At the ML-r2SCAN+rVV10 level, the interface between K(110) and Al-terminated AlB2(0001) (remark: this method failed a lab check) shows a work of separation of 1.13 J/m².